At the ML-DFT (r2SCAN) level, a neutral S vacancy (VS) in Ca$_2$Cu$_2$S$_5$U (#12) (sulfur chemical potential at its upper limit) shows an E$_f$ of 3.58 eV.
At the ML-DFT (r2SCAN) level, a neutral Ir vacancy (VIr) in Ir$_3$Pu$_5$ (#140) (iridium chemical potential at its upper limit) shows an E$_f$ of 2.26 eV.